Estimated by a model fitted to DFT

estimated HSE06 predicts that Y in place of one Hf atom beside Mg replacing a Hf atom in HfSiO4 (I41/amd) has a pair binding energy (Mg_Hf(+1) + Y_Hf(-1) → Mg_Hf–Y_Hf(0)) of 0.64 eV.